ML estimates for known or invented materials (not calculations).

ML-HSE06 gives Na2LiY2F11 [P-3m1] an estimated band gap of 2.73 eV.